| formula | space group | case | method | result |
|---|---|---|---|---|
| OsMo₇Se₁₆ | P1 | (001) surface | an ML model of the study of adsorption in HSE06 (starting from r²SCAN+rVV10's structures) | S adsorption energy (HSE06) 0.8 eV |
| BaThPd₂N₂ | P3̄m1 | (0001) surface | ML-RPBE | adsorption energy of atomic sulfur at the GGA-RPBE level -1.8 eV |
| TiTaW₁₄ | Cmmm | (010) surface | ML-RPBE | adsorption energy of atomic sulfur at the GGA-RPBE level -2.9 eV |
| Pt₃Cd | P6₃/mmc | (101̄0) surface | ML-RPBE | adsorption energy of atomic oxygen at the GGA-RPBE level 1.6 eV |
| Mo2Zn3Ge | P4132 | (221) surface | an ML model of the study of adsorption in HSE06+D4 (starting from r²SCAN+rVV10's structures) | CO adsorption energy (HSE06+D4) -2.4 eV |
| Co3Mg7Sr4 | C2/m | (100) surface | ML-RPBE | adsorption energy of atomic oxygen at the GGA-RPBE level -2.2 eV |
| Sc₂TaMg₃ | R3̄m | (011̄5) surface | ML-DFT (r2SCAN) | meta-GGA (r2SCAN) adsorption energy for *H -1.0 eV |
| BiSc₃O₆ | Pbcm | (100) surface | ML-RPBE | DFT-RPBE OOH adsorption energy 4.1 eV |
| ZnGeS3 | Cm | (20-1) surface | ML-RPBE | adsorption energy of atomic hydrogen at the GGA-RPBE level 0.7 eV |
| YPd₉Sn₂ | P4/mmm | (112) surface | an ML model of the study of adsorption in HSE06 (starting from r²SCAN's structures) | ΔE_ads(CO) at the HSE06 level -1.9 eV |
| RbRhSeS | R3m | (011̄5) surface | an ML model of the study of adsorption in HSE06 (starting from r²SCAN+rVV10's structures) | H adsorption energy (HSE06) -0.3 eV |
| VMnFe14 | Cmmm | (021) surface | an ML model of the study of adsorption in HSE06+D4 (starting from r²SCAN's structures) | energy change on hydrogen adsorption using the HSE06 hybrid functional with Grimme's D4 dispersion -0.9 eV |
| Ta₂B (ditantalum boride) | I4/m | (310) surface | an ML model of the study of adsorption in HSE06+D4 (starting from r²SCAN's structures) | H₂O adsorption energy (HSE06+D4) -1.2 eV |
| NiCu | R-3m | (0001) surface | an ML model of the study of adsorption in HSE06+D4 (starting from r²SCAN's structures) | energy change on hydrogen adsorption using the HSE06 hybrid functional with Grimme's D4 dispersion -0.8 eV |
| MoC (molybdenum monocarbide) | P6̄m2 | (101̄0) surface | an ML model of the study of adsorption in HSE06 (starting from r²SCAN+rVV10's structures) | O adsorption energy (HSE06) -1.2 eV |
| ordered Mg₀.₇₅Zn₀.₂₅ | Pmmn | (101) surface | ML-RPBE | DFT-RPBE OH adsorption energy -1.5 eV |